Learned estimates of DFT results for real and hypothetical materials

| formula | space group | system | method | remark | result |
|---|---|---|---|---|---|
| KAsTeO₆ | P3̄1c | - | ML-r2SCAN meta-GGA | - | r2SCAN gap without the coupling 3.79 eV |
| AgZn₂AcF₈ | I422 | - | ML-r2SCAN meta-GGA | - | electron density of states mass 0.50 m_e |
| Cr₆GeTe₅O₂₄ | P1̄ | calculated at 300 K | ML-r2SCAN+U | - | isochoric heat capacity 2.63 MJ/(m³ K) |
| LuSiO₄ | I4₁/a | - | ML-r2SCAN+U | - | hole mass (in the ab plane) 4.9 m_e |
| La₃Y₄ZnIn₂ | P2₁ | - | ML-r2SCAN meta-GGA | - | Debye temperature 213 K |
| Sc3In3N2O2F20 | P-1 | - | ML-HSEsol | - | net magnetic moment 0.000 μB/atom |
| amorphous Si48Ta33Cs19 oxide | - | - | ML-r2SCAN with HSE06's shift | a learned potential made the glass; this method failed a lab check | refractive index at 633 nm 1.711 |
| Mg₂Sn₂As₃P | C2 | As vacancy (VAs), in the growth regime where the defect forms most readily | ML-r2SCAN+rVV10 with HSE06 band edges | further charges may be stable | formation energy with Fermi level at valence band top (charge 0) 1.93 eV |
| MgAl₂H₈ | C2/c | - | ML-r2SCAN+rVV10 | - | vibrational free energy (1000 K) -15 meV/atom |
| Na4US5 | I4/m | at 300 K | ML-r2SCAN meta-GGA | - | median free path (heat carriers) 20.0 nm |
| NaTlW2O8 | P2/c | - | ML-r2SCAN + spin-orbit coupling | - | conduction spin splitting coefficient α 0.0000 eV Å |
| Zr₃Hg₂Si₂Bi₂ | P3̄m1 | - | ML-r2SCAN meta-GGA | - | volume 23.8 Å³/atom |